CoAl(110) on La2SiO5(−101) (X1 oxyorthosilicate structure) by ML-r²SCAN+rVV10 (remark: this method failed a lab check) => W_sep 1.09 J/m2
Pt(111)–Pt2Si(112) interface by ML-r²SCAN+rVV10 (remark: this method failed a lab check) => W_sep 3.51 J/m2
CuZn(110) on MoC(10−11) (tungsten carbide structure) by ML-r²SCAN+rVV10 (remark: this method failed a lab check) => W_sep 2.96 J/m2
Nb(110)–VSi2(11−21) interface by ML-r²SCAN+rVV10 (remark: this method failed a lab check) => W_sep 4.25 J/m2
AgMg(110)–CaMoO4(001) interface by ML-r²SCAN+rVV10 (remark: this method failed a lab check) => W_sep 0.76 J/m2
Sn(100)–MoC(10−11) interface by ML-r²SCAN+rVV10 (remark: this method failed a lab check) => W_sep 2.31 J/m2
Cd(0001)–LiTaO3(10−10) interface by ML-r²SCAN+rVV10 (remark: this method failed a lab check) => W_sep 0.41 J/m2
CuZn(110) on HfSi(111) (FeB structure) by ML-r²SCAN+rVV10 (remark: this method failed a lab check) => W_sep 2.72 J/m2
Pt(111)–K-terminated KMgF3(001) interface by ML-r²SCAN+rVV10 (remark: this method failed a lab check) => W_sep 0.40 J/m2
La(111)–ZrO2-terminated BaZrO3(001) interface by ML-r²SCAN+rVV10 (remark: this method failed a lab check) => W_sep 1.54 J/m2
Fe(110) on Sn-ended Ti2SnC(0001) (211 MAX structure) by ML-r²SCAN+rVV10 (remark: this method failed a lab check) => W_sep 3.29 J/m2
AgMg(110) on B-ended TiB2(0001) (aluminium diboride structure) by ML-r²SCAN+rVV10 (remark: this method failed a lab check) => W_sep 3.26 J/m2
Nb(110) on Mo2N(100) (anti-anatase structure) by ML-r²SCAN+rVV10 (remark: this method failed a lab check) => W_sep 4.30 J/m2
Pb(111)–MoN(10−10) interface by ML-r²SCAN+rVV10 (remark: this method failed a lab check) => W_sep 0.98 J/m2
NiAl(110)–MoO2(100) interface by ML-r²SCAN+rVV10 (remark: this method failed a lab check) => W_sep 1.62 J/m2
Cd(0001)–Ca-terminated CaSnO3(010) interface by ML-r²SCAN+rVV10 (remark: this method failed a lab check) => W_sep 0.66 J/m2
CuPd(110)–Pt2Si(100) interface by ML-r²SCAN+rVV10 (remark: this method failed a lab check) => W_sep 3.34 J/m2
Rh(111)–NbO(110) interface by ML-r²SCAN+rVV10 (remark: this method failed a lab check) => W_sep 3.95 J/m2
Sb(0001)–Ti-terminated Ti5Si3(10−11) interface by ML-r²SCAN+rVV10 (remark: this method failed a lab check) => W_sep 2.02 J/m2
CuAu(101)–LaGaO3(120) interface by ML-r²SCAN+rVV10 (remark: this method failed a lab check) => W_sep 1.00 J/m2
Ca(001)–KTaO3(110) interface by ML-r²SCAN+rVV10 (remark: this method failed a lab check) => W_sep 1.64 J/m2
Ag(001)–B-terminated ZrB2(0001) interface by ML-r²SCAN+rVV10 (remark: this method failed a lab check) => W_sep 2.92 J/m2
Pt(111)–Mo2C(110) interface by ML-r²SCAN+rVV10 (remark: this method failed a lab check) => W_sep 4.53 J/m2
Pt(111) on Al2SiO5(101) (andalusite structure) by ML-r²SCAN+rVV10 (remark: this method failed a lab check) => W_sep 0.83 J/m2